Machine-learning estimates, not calculations

[surrogate HSE06] wurtzite GaN [P63mc], nearest-neighbour configuration of a single Ge atom replacing Ga and a single Cl interstitial: binding energy associated with Ge_Ga(+1) + Cl_i(-1) → Ge_Ga–Cl_i(0) = 0.59 eV
[ML-predicted HSE06] alpha-Al2O3 [R-3c], O at an interstitial site and Zn at a site normally held by Al side by side: binding energy of the pair in charge state +2 = 0.37 eV
[ML-HSE06] monoclinic ZrO2 [P21/c], complex of a gallium atom occupying a zirconium site and manganese substituting for zirconium: binding energy of the pair in charge state +3 = 0.14 eV
[ML-HSE06] zinc-blende GaAs, C on As's site next to P on Ga's site (remark: shallow levels aren't counted): transition level above valence band (+1/0) = 1.1 eV
[ML-estimated HSE06] SiGe, ordered as zinc blende (the real alloy is random), Cd at a Ge site next to Ga in place of one Ge atom: pair binding energy at total charge -2 = -0.15 eV
[estimated HSE06] cubic diamond (C), P on C's site next to interstitial Cl: binding energy (positive if they attract) (P_C(0) + Cl_i(-1) → P_C–Cl_i(-1)) = 1.58 eV
[ML-HSE06] rutile SnO2, Sc_Sn-Na_i pair: binding energy (positive if they attract) (Sc_Sn(0) + Na_i(+1) → Sc_Sn–Na_i(+1)) = 0.32 eV
[ML-predicted r2SCAN] hexagonal La2O3, +2 state of Sn interstitial: energy barrier for diffusion (excluding formation) = 1.27 eV